- CsKCrS2O2 (C2/c): ML-r2SCAN+rVV10 average phonon frequency ⟨ω⟩ 257 cm-1
- NaCa3TaAl3N7 (P63/m): ML-r2SCAN meta-GGA average phonon frequency ⟨ω⟩ 390 cm-1
- Ba2Zn(BO3)2 (R-3m): ML-r2SCAN meta-GGA average phonon frequency ⟨ω⟩ 438 cm-1
- Li2V2SbP3Se9S3 (P1): ML-r2SCAN+rVV10 average phonon frequency ⟨ω⟩ 207 cm-1
- CuVO2 (R-3m): ML-r2SCAN+U average phonon frequency ⟨ω⟩ 354 cm-1
- LiBaGaAs2 (C2/m): ML-r2SCAN+rVV10 average phonon frequency ⟨ω⟩ 169 cm-1
- SrLiTeF (P4/nmm): ML-r2SCAN meta-GGA average phonon frequency ⟨ω⟩ 184 cm-1
- K2Mo3O10 (C2/c): ML-r2SCAN meta-GGA average phonon frequency ⟨ω⟩ 363 cm-1
- KBiW2O8 (I-4): ML-r2SCAN meta-GGA average phonon frequency ⟨ω⟩ 339 cm-1
- Fe3Mg7 (Im-3m): ML-r2SCAN meta-GGA average phonon frequency ⟨ω⟩ 200 cm-1
- La3Bi3Sb10O24 (I-43m): ML-r2SCAN meta-GGA average phonon frequency ⟨ω⟩ 289 cm-1
- BaAgZnO3 (P1): ML-r2SCAN meta-GGA average phonon frequency ⟨ω⟩ 243 cm-1